Machine-learning estimates, not calculations

According to ML-predicted HSE06 hybrid DFT, a substitutional carbon impurity at the silicon site complexed with a substitutional lithium impurity at the silicon site (CSi–LiSi) in alpha-quartz silicon dioxide [P3₂21, #154] has an association energy (energy cost of separating the pair) for C(Si)⁰ + Li(Si)⁺¹ ⇌ (C(Si)-Li(Si))⁺¹ of 1.49 eV.

According to ML-estimated HSE06 hybrid DFT, Ba on Al's site next to C on N's site in wurtzite AlN [P63mc] has an association energy (energy cost of separating the pair) for Ba(Al)⁻¹ + C(N)⁻¹ ⇌ (Ba(Al)-C(N))⁻² of -0.81 eV.

According to ML-predicted HSE06 hybrid DFT, a substitutional silicon impurity at the hafnium site complexed with interstitial chromium (Si(Hf)–Crᵢ) in monoclinic hafnia (remark: shallow levels aren't counted) has a (+1/0) level relative to the valence band maximum of 3.7 eV.

At the surrogate HSE06 hybrid DFT level, a substitutional silver impurity at the carbon site complexed with a substitutional magnesium impurity at the silicon site (AgC–MgSi) in 4H-silicon carbide shows an association energy (energy cost of separating the pair) for Fermi energy at the valence band edge of 2.43 eV.

According to ML-estimated HSE06 hybrid DFT, S on O's site next to Zn on Zr's site in HfZrO4 [Pc] (an ordered alloy) has an association energy (energy cost of separating the pair) for S(O)⁺² + Zn(Zr)⁻² ⇌ (S(O)-Zn(Zr))⁰ of 2.13 eV.

According to surrogate HSE06 hybrid DFT, Pd on Si's site next to interstitial Mn in diamond cubic Si [Fd-3m] has an association energy (energy cost of separating the pair) for Pd(Si)⁰ + Mnᵢ⁺¹ ⇌ (Pd(Si)-Mnᵢ)⁺¹ of 1.29 eV.

According to ML-HSE06 hybrid DFT, a substitutional tungsten impurity at the zirconium site complexed with a substitutional yttrium impurity at the zirconium site (WZr–YZr) in monoclinic zirconium dioxide has an association energy (energy cost of separating the pair) for W(Zr)⁻¹ + Y(Zr)⁻¹ ⇌ (W(Zr)-Y(Zr))⁻² of -0.12 eV.

According to ML-estimated HSE06 hybrid DFT, a substitutional aluminum impurity at the lanthanum site complexed with a substitutional bromine impurity at the oxygen site (AlLa–BrO) in A-lanthana (remark: shallow levels aren't counted) has a (+3/+1) level relative to the valence band maximum of 0.61 eV.

According to surrogate HSE06 hybrid DFT, a substitutional iron impurity at the gallium site complexed with a substitutional sodium impurity at the gallium site (FeGa–NaGa) in gallium(III) nitride has an association energy (energy cost of separating the pair) for Fe(Ga)⁰ + Na(Ga)⁰ ⇌ (Fe(Ga)-Na(Ga))⁰ of 0.4 eV.

At the ML-HSE06 hybrid DFT level, Mg on Ga's site next to Na on Ga's site in beta-Ga2O3 [C2/m] (remark: shallow levels aren't counted) shows a (-1/-2) level relative to the valence band maximum of 1.65 eV.

According to ML-predicted HSE06 hybrid DFT, K on Be's site next to Si on Be's site in wurtzite BeO [P63mc] has an association energy (energy cost of separating the pair) for Fermi energy at mid-gap of 1.57 eV.

At the surrogate HSE06 hybrid DFT level, a substitutional aluminum impurity at the titanium site complexed with a substitutional carbon impurity at the titanium site (AlTi–CTi) in anatase titania (remark: shallow levels aren't counted) shows a (+1/-1) level's depth below the conduction band minimum of 2.72 eV.

According to surrogate HSE06 hybrid DFT, a substitutional tin dopant complexed with a substitutional zinc dopant (SnGe–ZnGe) in germanium has an association energy (energy cost of separating the pair) for neutral pair from neutral constituents of 0.1 eV.

According to ML-predicted HSE06 hybrid DFT, a substitutional germanium impurity at the gallium site complexed with an arsenic vacancy defect (GeGa–VAs) in gallium(III) arsenide has an association energy (energy cost of separating the pair) for neutral pair from neutral constituents of 1.48 eV.

According to estimated HSE06 hybrid DFT, a substitutional yttrium impurity at the scandium site complexed with an oxygen vacancy defect (YSc–VO) in bixbyite scandia (remark: shallow levels aren't counted) has a (+2/+1) level relative to the valence band maximum of 3.41 eV.

According to estimated HSE06 hybrid DFT, Gaᵢ migration in aluminum arsenide (q = +1) has a migration barrier of 1.18 eV.

According to estimated HSE06 hybrid DFT, a substitutional lanthanum impurity at the aluminum site complexed with a substitutional tantalum impurity at the aluminum site (LaAl–TaAl) in alpha-aluminum oxide [R3̄c, #167] (remark: shallow levels aren't counted) has a (0/-1) level relative to the valence band maximum of 7.18 eV.

According to surrogate HSE06 hybrid DFT, a substitutional carbon impurity at the oxygen site complexed with a substitutional tantalum impurity at the indium site (CO–TaIn) in bixbyite indium(III) oxide (remark: shallow levels aren't counted) has a (+1/0) level relative to the valence band maximum of 2.36 eV.